La2CuSN in P21/m by ML-DFT (r2SCAN) -> resistivity times mean free path along worst axis 105 ×10⁻¹⁶ Ω m²
Mn-Co-Pt compound Mn8CoPt7 in Cmmm by ML-DFT (r2SCAN) -> resistivity times mean free path along worst axis 34.8 ×10⁻¹⁶ Ω m²
Sr-Mg-Zn compound SrMgZn in P21/c by ML-DFT (r2SCAN) -> resistivity times mean free path along worst axis 29.8 ×10⁻¹⁶ Ω m²
Y2MnSb in Pnma by ML-r2SCAN+rVV10 -> resistivity times mean free path along worst axis 90 ×10⁻¹⁶ Ω m²
LaYCu2SnSi in P3m1 by ML-DFT (r2SCAN) -> resistivity times mean free path along worst axis 103 ×10⁻¹⁶ Ω m²
manganese gold indium boride (MnAu2InB) in P4/mmm by ML-DFT (r2SCAN) -> resistivity times mean free path along worst axis 21.5 ×10⁻¹⁶ Ω m²
TaIr8 in I4/mmm by ML-DFT (r2SCAN) -> resistivity times mean free path along worst axis 9.2 ×10⁻¹⁶ Ω m²
La2ZrCr6 in C2/m by ML-DFT (r2SCAN) -> resistivity times mean free path along worst axis 57 ×10⁻¹⁶ Ω m²
titanium bismuth sulfide (Ti3Bi2S2) in C2/m by ML-DFT (r2SCAN) -> resistivity times mean free path along worst axis 61 ×10⁻¹⁶ Ω m²
Sr-Pd-Ag-Sn compound Sr2Pd2AgSn3 in Cm by ML-DFT (r2SCAN) -> resistivity times mean free path along worst axis 26.1 ×10⁻¹⁶ Ω m²
Ta-Mn-Ni-Al compound TaMnNiAl in Pmmm by ML-DFT (r2SCAN) -> resistivity times mean free path along worst axis 20.5 ×10⁻¹⁶ Ω m²
lanthanum cobalt phosphide (LaCo2P2) in P4/nmm by ML-DFT (r2SCAN) -> resistivity times mean free path along worst axis 42.0 ×10⁻¹⁶ Ω m²